Surrogate-model predictions

surrogate r2SCAN+rVV10 gives P63/mmc Hf3Al3C5(0001) on P4/mbm V3B2(201) an ideal work of separation (W_sep) of 3.4 J/m².

surrogate r2SCAN+rVV10 predicts that P6₃/mmc niobium diselenide (0001) on a P6₃mc copper(I) iodide (101̄0) substrate (remark: this method failed a lab check: work of separation) has an ideal work of separation (W_sep) of 0.2 J/m².

surrogate r2SCAN+rVV10 gives R3̄c titanium(III) oxide (112̄0) on a Fm3̄m magnesium stannide (111) substrate (remark: this method failed a lab check: work of separation) an ideal work of separation (W_sep) of 0.8 J/m².

surrogate r2SCAN+rVV10 predicts that Cmc2₁ disilicon dinitride oxide (110) on a R3̄c indium borate (101̄1) substrate has an ideal work of separation (W_sep) of 1.7 J/m².

surrogate r2SCAN+rVV10 predicts that Fm3̄m terbium arsenide (100) on a Pmmn Cu₃Al(021) substrate has an ideal work of separation (W_sep) of 1.8 J/m².

surrogate r2SCAN+rVV10 predicts that Fm3̄m nickel disilicide (111) on an I4₁/amd dimolybdenum nitride (101) substrate has an ideal work of separation (W_sep) of 3.9 J/m².

surrogate r2SCAN+rVV10 predicts that I4/m Ti₄O₅(100) on a Pnnm indium monosulfide (010) substrate (remark: this method failed a lab check: work of separation) has an ideal work of separation (W_sep) of 2.1 J/m².

surrogate r2SCAN+rVV10 gives the thallium(0001)/fluorite-type nickel disilicide (111) interface (remark: this method has passed no lab check, and failed one on pairs that react) a separation work of 1.2 J/m².

surrogate r2SCAN+rVV10 predicts that Fm3̄m scandium monoselenide (100) on an I4̄2m copper cadmium germanium selenide (001) substrate (remark: this method failed a lab check: work of separation) has an ideal work of separation (W_sep) of 0.6 J/m².

surrogate r2SCAN+rVV10 gives Fm3̄m hafnium nitride (100) on a P6̄2m Pd₂Ge(101̄0) substrate an ideal work of separation (W_sep) of 2.7 J/m².

surrogate r2SCAN+rVV10 gives Fm-3m KI(100) on R-3c ZnCO3(10-14) an ideal work of separation (W_sep) of 0.3 J/m².

surrogate r2SCAN+rVV10 gives Pm3̄m LaPb₃(110) on a Pn3̄m silver oxide (110) substrate (remark: this method failed a lab check: work of separation) an ideal work of separation (W_sep) of 3.3 J/m².

surrogate r2SCAN+rVV10 predicts that I4/mmm MoSi2(110) on Cmc21 MoP2(111) has an ideal work of separation (W_sep) of 2.9 J/m².

surrogate r2SCAN+rVV10 predicts that Pm-3m Ti3AlC(100) on Fddd TiSi2(010) has an ideal work of separation (W_sep) of 3.4 J/m².

surrogate r2SCAN+rVV10 gives P4/mmm titanium aluminide (001) on a P6₃mc copper(I) iodide (0001)B substrate (remark: this method failed a lab check: work of separation) an ideal work of separation (W_sep) of 1.9 J/m².

surrogate r2SCAN+rVV10 predicts that Fd-3m YIr2(111) on P63/mmc Tl(0001) has an ideal work of separation (W_sep) of 2.3 J/m².

surrogate r2SCAN+rVV10 predicts that P2₁/m niobium triselenide (001) on an I4/mmm Ca₄As₂O(001) substrate (remark: this method failed a lab check: work of separation) has an ideal work of separation (W_sep) of 0.7 J/m².

surrogate r2SCAN+rVV10 gives P3̄m1 hafnium ditelluride (0001) on a Pnnm bismuth oxysulfide (021) substrate (remark: this method failed a lab check: work of separation) an ideal work of separation (W_sep) of 0.3 J/m².

surrogate r2SCAN+rVV10 gives Cmc2₁ disilicon dinitride oxide (110) on a Pbcn magnesium niobate (110) substrate an ideal work of separation (W_sep) of 1.7 J/m².

surrogate r2SCAN+rVV10 predicts that I4₁/amd Zr₉S₂(101) on a Pbcn ditungsten carbide (010) substrate has an ideal work of separation (W_sep) of 5 J/m².

surrogate r2SCAN+rVV10 predicts that Fm-3m CaS(100) on P4/nmm ThOSe(001) has an ideal work of separation (W_sep) of 0.8 J/m².

surrogate r2SCAN+rVV10 gives Fd3̄m LuRh₂(111) on a Fd3̄m YNi₂(111) substrate an ideal work of separation (W_sep) of 4.8 J/m².

surrogate r2SCAN+rVV10 gives Fm3̄m lithium selenide (111) on a R3̄m RbDyS₂(0001) substrate an ideal work of separation (W_sep) of 0.3 J/m².

surrogate r2SCAN+rVV10 predicts that Pnma iron monoboride (001) on a R3̄c alumina(011̄2) substrate (remark: this method failed a lab check: work of separation) has an ideal work of separation (W_sep) of 1.1 J/m².